Estimated by a model fitted to DFT

{"formula": "polar orthorhombic HfO2", "case": "nearest-neighbor pair of substitutional silicon on the hafnium sublattice and substitutional sodium on the hafnium sublattice", "xc": "surrogate HSE06", "binding energy (positive if they attract) (Fermi level at mid-gap) [eV]": 0.86}
{"formula": "zinc-blende GaAs", "case": "H atom at an interstitial site beside a Fe atom at an interstitial site", "xc": "estimated HSE06", "complex binding energy, Fe_i(0) + H_i(-1) → Fe_i–H_i(-1) [eV]": 0.53}